Mn-Nb-Co-Ru compound MnNb$_2$Co$_3$Ru$_3$ in Cm by ML-r2SCAN => lead of parallel spins over the best other order -14 meV per magnetic atom
La$_2$Cr$_7$N$_9$ (lanthanum chromium nitride) in P$\bar{3}$m1 by ML-HSE06 => lead of parallel spins over the best other order -171 meV per magnetic atom
ZnNi$_2$Si$_3$ (zinc nickel silicide) in I4/mmm by ML-r2SCAN => elastic constant (C66) 59.4 GPa
Ba$_2$BeTe$_3$ (barium beryllium telluride) in Fddd by ML-r2SCAN+rVV10 => electron mass (along c) 0.65 m_e